| formula | theory | remark | E_c − E_F at the interface [eV] |
|---|---|---|---|
| NiSb on AlGaN2 (10-10) | ML-r2SCAN with HSE06 band edges | this method failed a lab check | 2.0 |